Surrogate-model predictions

With surrogate HSE06, we obtain for Pt migration by the interstitial mechanism in GeO2 (P42/mnm) (rutile, charge 0) a rate-limiting migration barrier of 0.74 eV.
With estimated HSE06, we obtain for Ge_i carrying total charge +2 in BN (zinc-blende) a migration barrier of 2.81 eV.
With surrogate HSE06, we obtain for Fe_Si–V_Si pair, q = +2 in SiC (4H) a migration barrier of 5.95 eV.